amorphous Si₀.₉₂Sr₀.₀₈O₁.₉₂; ML-r2SCAN (remark: a learned potential made the glass); formation energy per atom -2.9 eV/atom
ZnHf2S4 (space group P-3m1); ML-r2SCAN; formation energy from the elements -1.5 eV/atom
Pd₃Mn/a-HfO₂ stack; ML-r2SCAN (remark: a learned potential made the glass); W_sep (unrelaxed) 1.3 J m⁻²
tetragonal MnZnS₂ (space group P-4m2, tetragonal); ML-r2SCAN+rVV10; modulus of rigidity (G) 25 GPa
amorphous Y48S42Ti10 oxide; ML-r2SCAN (remark: a learned potential made the glass); static k value 12
tetragonal AuTi₂V₃ (space group P4/mmm, tetragonal); ML-r2SCAN; estimated E_g 0.0 eV
SrHf₀.₅Ti₀.₅O₃/CaSnO₃ heterostructure, (001) orientation, at the in-plane lattice constant of SrHf₀.₂₅Ge₀.₇₅O₃; an ML model of a dielectric-dependent hybrid + spin-orbit coupling (remark: this method failed a lab check); ΔE_c (CaSnO₃ relative to SrHf₀.₅Ti₀.₅O₃) -0.2 eV
monoclinic HfUMg₂MnN₅ (space group Cm, monoclinic); ML-r2SCAN; modulus of rigidity (G) 99 GPa
cubic Ti₃Se₄(3 1 1) (space group Fd-3m, cubic); ML-r2SCAN+rVV10; surface energy σ 0.8 J m⁻²
orthorhombic ordered Hg₀.₅Zn₀.₅Se₀.₅S₀.₅ (space group Pna2₁, orthorhombic); ML-HSE06; estimated E_g 1.4 eV
cubic Co₂MnSi(110)/tetragonal BiOCl(001) stack; ML-r2SCAN+rVV10 with HSE06 band edges (remark: this method failed a lab check); Schottky barrier to the conduction band -0.3 eV
triclinic Hg₂TlKTe₂Se₃S₃(1 1 0) (space group P-1, triclinic), from the bulk band edges; ML-r2SCAN+rVV10; IP 5.1 eV
orthorhombic BiCo₂Nd (space group Pmma, orthorhombic); ML-PBEsol; intrinsic resistivity at 300 K 69 uOhm cm
hexagonal Te (space group P6₃/mmc, hexagonal), isolated Al solute atom; ML-r2SCAN+rVV10; enthalpy of dissolution of the solute from its elemental form -0.7 eV
Pb(111) deposited on MgSiN₂(010) (β-NaFeO2 structure); ML-r2SCAN+rVV10 with HSE06 band edges; Schottky barrier to the conduction band 2.9 eV
tetragonal Rh₆CrW(1 0 0) (space group P4/mmm, tetragonal); ML-r2SCAN; E_vac − E_F 4.5 eV
cubic Pt₆Ru₃Pd₃Hf(1 1 2) (space group Fm-3m, cubic); ML-r2SCAN+rVV10; surface energy σ 2.4 J m⁻²
tetragonal CuYOTe (space group P4/nmm, tetragonal), vacancy on the O sublattice; ML-HSE06 (remark: further charges may be stable); (+/0) charge transition level above the VBM 1.1 eV
Al₀.₈₁₂₅Ga₀.₁₈₇₅P/Al₀.₆₂₅Ga₀.₃₇₅As heterostructure, (001) orientation, at the in-plane lattice constant of GaP; ML-HSE06 + spin-orbit coupling (remark: this method failed a lab check); ΔE_c (Al₀.₆₂₅Ga₀.₃₇₅As relative to Al₀.₈₁₂₅Ga₀.₁₈₇₅P) 0.2 eV
monoclinic TiPtNi₄ (space group C2/m, monoclinic); ML-r2SCAN; intraband plasma frequency 3.8 eV
amorphous Ta48S18Se16Te18; ML-r2SCAN+rVV10 (remark: a learned potential made the glass); formation energy per atom -0.5 eV/atom
W₃Mg/a-Al₂O₃ stack, with 7 interfacial O atoms per nm²; ML-r2SCAN (remark: a learned potential made the glass; this method failed a lab check); eWF 3.8 eV
trigonal Ti₂Y₄CBrF₁₅ (space group P3m1, trigonal); ML-r2SCAN+rVV10; formation energy from the elements -3.8 eV/atom
amorphous Fe₀.₆₆Zr₀.₀₇B₀.₂₇; ML-r2SCAN (remark: a learned potential made the glass); mass density (ρ) 7.1 g cm⁻³